RaZn3(BO3)2F2 (space group P-3, #147), V_Zn[0] defect, zinc-rich environment by ML-r²SCAN → defect formation energy 6.26 eV
WAl2C2O(10-17) (space group R3m, #160) by ML-r²SCAN → surface energy 2.22 J/m²